Machine-learning estimates, not calculations

When Te$_3$SeO$_8$ (001) grown on SnSe (100) [Pnma] is calculated with ML-predicted r²SCAN+rVV10, the ideal work of separation is 0.26 J/m2.